# Estimates from a network trained on simulations

At the ML-DFT (r2SCAN) level, a single lanthanum impurity atom in Mo (space group Im$\bar{3}$m, No. 229) shows a heat of solution from its element of 3.39 eV.